We used a machine-learned model to estimate what the named method would give for every value below; these are not calculations or measurements. Some random noise has been added.

Our ML-estimated HSE06 estimate of the neutral binding energy (referenced to the two isolated neutral defects, positive if pairing is favoured) for an extra Zn atom between lattice sites paired with substitutional Sn at nearest-neighbour distance in Ge (Fd-3m) is about 0.8 eV.
Method: ML-estimated HSE06; property: binding energy of the added interstitial; structure: the complex formed when an extra Zr atom between lattice sites joins the N3V cluster in Si (remark: all defects neutral); value: 2.9 eV.
Checked the ML-estimated HSE06 capture energy (drop in energy on adding one neutral interstitial to the neutral cluster) for the Nb interstitial trapped by a monovacancy with four Te substituted in its first shell in germanium and got about 1.32 eV.
For the nearest-neighbour configuration of the Be_Si substitutional defect and one Be atom in place of a host Ge atom in SiGe, ordered as zinc blende (the real alloy is random), ML-estimated HSE06 gives the neutral-state binding energy as 0.8 eV.
ML-estimated HSE06 | the Na_i defect paired with a single Co interstitial at nearest-neighbour distance in SiGe (F-43m) | pair binding energy (neutral charge states, negative if unbound) | about 0.89 eV
The ML-estimated HSE06 functional places the total vacancy-dopant binding energy for the BAl2V complex in silicon (remark: all defects neutral) at 2.9 eV.
Q: What is the ML-estimated HSE06 binding energy (cost of moving the two defects far apart, all species neutral) for a defect pair in SiGe, ordered as zinc blende (the real alloy is random) with substitutional Re on the Ge site next to the Mn interstitial? A: 2.1 eV.
